Machine-learning estimates, not calculations

[ML-estimated r²SCAN+rVV10] RuAl(110) deposited on SrNb4O6(001): work of separation = 1.67 J/m²
[ML-estimated r²SCAN+rVV10] Cmcm NbB(010) on Pm-3m HoMg(100): work of separation = 3.16 J/m²
[ML-estimated r²SCAN+rVV10] P63/mmc Mg(10-11) on P-3m1 TiSe2(0001): work of separation = 1.22 J/m²
[ML-estimated r²SCAN+rVV10] LaZn5(0001) deposited on MnIr(112): work of separation = 3.52 J/m²
[ML-estimated r²SCAN+rVV10] Al(001) on SiO2(101) (α-cristobalite structure) (remark: this method failed a lab check: a work of adhesion's change between two substrates): work of separation = 0.2 J/m²
[ML-estimated r²SCAN+rVV10] MgPd(111) deposited on InTe(111): work of separation = 2.35 J/m²
[ML-estimated r²SCAN+rVV10] R-3c GaF3(10-14) on P-4m2 InGaAs2(112) [zincblende (110)]: work of separation = 0.81 J/m²
[ML-estimated r²SCAN+rVV10] P42/mnm CoGa3(001) on Cmcm YGe3(010): work of separation = 2.47 J/m²
[ML-estimated r²SCAN+rVV10] P4/mmm NbIr(101) on P63/mmc Er(10-11): work of separation = 3.62 J/m²
[ML-estimated r²SCAN+rVV10] Cmcm TiSi2(010) on Fm-3m YPo(100): work of separation = 1.91 J/m²
[ML-estimated r²SCAN+rVV10] MnSb(10-11) deposited on LaCuO2(01-12) (remark: this method failed a lab check: work of separation): work of separation = 1 J/m²
[ML-estimated r²SCAN+rVV10] YPt3(111) deposited on VNi3(112): work of separation = 4.04 J/m²